ML estimates for known or invented materials (not first-principles results)

ML-DFT-r2SCAN run on LaMg4Co intermetallic (space group Pmma, #51) finished: bulk modulus = 42.7 GPa
ML-r²SCAN+U run on Nb2W2O11 (space group I4/mmm) finished: bulk modulus = 171 GPa
ML-DFT-r2SCAN run on SeSi2 (space group Pmmn, #59) finished: bulk modulus = 33.6 GPa
ML-DFT-r2SCAN run on cobalt nickel antimonide Co2NiSb6 (space group P-31m, #162) finished: bulk modulus = 99 GPa
ML-r²SCAN+rVV10 run on Ra2HOI (space group P3m1) finished: bulk modulus = 30.7 GPa
ML-DFT-r2SCAN run on strontium iron ruthenium silicide Sr2Fe3RuSi4 (space group P1, #1) finished: bulk modulus = 76 GPa
ML-DFT-r2SCAN run on ordered Sr1.5Ca1.5Ga2 (space group Amm2, #38) finished: bulk modulus = 29.2 GPa
ML-DFT-r2SCAN run on Zr4Zn6Ag3Pd (space group I4mm) finished: bulk modulus = 117 GPa
ML-r²SCAN+U run on yttrium oxide YO2 (space group C2/m, #12) finished: bulk modulus = 155 GPa
ML-r²SCAN+rVV10 run on MgAg intermetallic (space group R-3m, #166) finished: bulk modulus = 69 GPa
ML-r²SCAN+rVV10 run on titanium thallium oxide TiTl2O5 (space group C2/c, #15) finished: bulk modulus = 149 GPa
ML-r²SCAN+rVV10 run on TiCo2Ir intermetallic (space group P4/mmm, #123) finished: bulk modulus = 220 GPa
ML-DFT-r2SCAN run on S4SiTh (space group I4_1/acd, #142) finished: bulk modulus = 59 GPa
ML-r²SCAN+rVV10 run on SeSr3Te2 (space group P-3m1, #164) finished: bulk modulus = 39.5 GPa
ML-DFT-r2SCAN run on Sc2RuPt intermetallic (space group P4/mmm, #123) finished: bulk modulus = 157 GPa
ML-DFT-r2SCAN run on yttrium aluminum arsenide Y10Al3As3 (space group P-62m, #189) finished: bulk modulus = 68 GPa
ML-r²SCAN+rVV10 run on yttrium silver tungsten oxide YAgW2O8 (space group C2/m, #12) finished: bulk modulus = 119 GPa
ML-DFT-r2SCAN run on MgGaRhO4 (space group P4122) finished: bulk modulus = 194 GPa
ML-DFT-r2SCAN run on zirconium tin sulfide Zr3SnS (space group Pnma, #62) finished: bulk modulus = 119 GPa
ML-DFT-r2SCAN run on Ge6RhAu (space group P4/mmm) finished: bulk modulus = 99 GPa
ML-DFT-r2SCAN run on B2In3NZr6 (space group P2/m, #10) finished: bulk modulus = 119 GPa
ML-DFT-r2SCAN run on OSe3Si2 (space group Immm, #71) finished: bulk modulus = 19.0 GPa
ML-r²SCAN+rVV10 run on Tl4S3 (space group Pnnm) finished: bulk modulus = 27.4 GPa
ML-DFT-r2SCAN run on LaMg4Ni2 intermetallic (space group I4/mmm, #139) finished: bulk modulus = 58 GPa
ML-DFT-r2SCAN run on Ta2V11CrSn5 intermetallic (space group P2_1, #4) finished: bulk modulus = 129 GPa
ML-r²SCAN+rVV10 run on lanthanum dysprosium indium oxide LaDyIn2O6 (space group Pmn2_1, #31) finished: bulk modulus = 168 GPa
ML-DFT-r2SCAN run on GeSeSi (space group R-3m, #166) finished: bulk modulus = 29.8 GPa
ML-DFT-r2SCAN run on lanthanum rhodium silicide LaRh2Si2 (space group I4/mmm, #139) finished: bulk modulus = 133 GPa
ML-DFT-r2SCAN run on Al31BiMn4N38Sr (space group Cmm2, #35) finished: bulk modulus = 183 GPa
ML-DFT-r2SCAN run on Sc2TcMn intermetallic (space group Fm-3m, #225) finished: bulk modulus = 96 GPa
ML-DFT-r2SCAN run on K3Na3Li5As3P6 (space group I-4m2) finished: bulk modulus = 28.4 GPa
ML-DFT-r2SCAN run on Co3IrMnPtRu3 (space group Pmm2, #25) finished: bulk modulus = 236 GPa